Estimates, from a fitted model

Columns: ML-estimated work function Φ [eV]; ML-estimated highest phonon frequency [cm⁻¹]; ML-estimated thermal conductivity [W m⁻¹ K⁻¹]
Pd<sub>2</sub>Cu<sub>5</sub> = 4.78 243 223
Li4Ce3C4 (Immm) = 1.94 910 4.63
PPd<sub>0.05</sub>Se<sub>3</sub>Zn<sub>0.95</sub> (No. 148) = 5.36 481 2.00
LaIn<sub>0.27</sub>Au<sub>0.73</sub>Si<sub>2</sub> = 3.84 384 14.0
SmO6 = 5.41 1316 1.46
Sn<sub>0.6</sub>Si<sub>0.4</sub> = 4.58 370 16.2
B<sub>2</sub>S = 5.49 1063 84
AsBr3CH5N2 = 5.13 2975 1.15
MnPd8 = 5.04 215 45.5
GeSrSe2 = 4.29 211 1.06
Ru0.85Ga0.15 (P63/mmc) = 4.92 267 32.8
Nb2GeS4 = 4.69 429 4.96
CsGe<sub>2</sub>As<sub>2</sub> = 3.05 298 1.67
Ti<sub>5</sub>Ga<sub>2.64</sub>Ge<sub>0.36</sub> = 4.15 352 3.77
Ge<sub>2</sub>PbSe<sub>2</sub>S<sub>2</sub> = 5.09 374 0.70
Ru<sub>6</sub>Eu = 4.02 273 24.7
Nb<sub>3</sub>Ge<sub>2</sub> = 4.26 319 14.4
Cs2SeI6 = 5.05 188 0.416
Rh3S2 = 5.19 413 14.1
Y0.5La0.5Cd6.09 = 4.11 183 21.5
CeSi<sub>11</sub> = 4.38 477 16.6
GeP<sub>2</sub>Se<sub>6</sub> = 5.15 470 1.60
Nb<sub>0.9</sub>Ta<sub>0.1</sub>C = 3.98 615 49.6
CaAs<sub>2</sub>Ru<sub>2</sub> = 3.72 292 21.3